crystal & theory & remark & Wad (capped at 2γ_metal) [J m⁻²] \\
\hline
TiN (001) bonded to CoO-terminated PtCoO2 (01−11) (delafossite structure) & ML-r2SCAN+rVV10 & this method failed a lab check & 2.4 \\
Ca(001) on Ni2Si(210) (Co2Si structure) & ML-r2SCAN+rVV10 & this method failed a lab check & 1.1 \\
Pb (111) bonded to WSi2 (110) (molybdenum disilicide structure) & ML-r2SCAN+rVV10 & this method failed a lab check & 0.9 \\
Pd (001) bonded to Ti-terminated TiB2 (0001) (aluminium diboride structure) & ML-r2SCAN+rVV10 & this method failed a lab check & 4.1 \\
CuAu(101) on Sr-ended SrHfO3(101) (orthorhombic perovskite structure) & ML-r2SCAN+rVV10 & this method failed a lab check & 1.0 \\
Pd(111) on BaSO4(001) (baryte structure) & ML-r2SCAN+rVV10 & this method failed a lab check & 0.6 \\
Au (111) bonded to GeO2 (110) (rutile structure) & ML-r2SCAN+rVV10 & this method failed a lab check & 0.7 \\
Sn (100) bonded to Sr2TiO4 (001) (K2NiF4 structure) & ML-r2SCAN+rVV10 & this method failed a lab check & 0.8 \\
Ru (0001) bonded to Ti-terminated Ti5Si3 (0001) (Mn5Si3 structure) & ML-r2SCAN+rVV10 & this method failed a lab check & 4.3 \\
Re (0001) bonded to B-terminated TaB2 (0001) (aluminium diboride structure) & ML-r2SCAN+rVV10 & this method failed a lab check & 4.6 \\
Ir (111) bonded to TiAl-terminated Ti3AlC (111) (antiperovskite structure) & ML-r2SCAN+rVV10 & this method failed a lab check & 6 \\
V (110) bonded to ScPO4 (100) (zircon structure) & ML-r2SCAN+rVV10 & this method failed a lab check & 1.4 \\
Sn (100) bonded to HfC (110) (rock salt structure) & ML-r2SCAN+rVV10 & this method failed a lab check & 1.2 \\
Os (0001) bonded to CaO (110) (rock salt structure) & ML-r2SCAN+rVV10 & this method failed a lab check & 1.6 \\
Ce (001) bonded to ZrO2 (−111) (baddeleyite structure) & ML-r2SCAN+rVV10 & this method failed a lab check & 1.8 \\
Mo(110) on LiAlO2(100) (γ-LiAlO2 structure) & ML-r2SCAN+rVV10 & this method failed a lab check & 1.0 \\